{"formula": "PaTa2B3O12", "sg": "P-1", "case": "Be on the B site (Be_B)", "xc": "an ML model of the study of a defect (r²SCAN, against HSE06's band edges)", "remark": "further charges may be stable", "defect formation energy at mid-gap under the most favorable growth conditions [eV]": 0.30}